According to ML-r2SCAN+rVV10, PdRuSi<sub>2</sub>Te<sub>2</sub> [P2<sub>1</sub>/c] has a unscreened plasma energy of free electrons of 1.83 eV. At the ML-r2SCAN meta-GGA level, BaYAu<sub>2</sub> [Pmn2<sub>1</sub>] shows a wavelength (dip in reflectance) of 432 nm.